Machine-learning estimates, not calculations

* monoclinic HfO2 [P21/c], Si on O's site next to a vacancy of O: ML-estimated hybrid DFT (HSE06) binding energy (positive if they attract) (Si_O(-2) + v_O(-1) → Si_O–v_O(-3)) 0.4 eV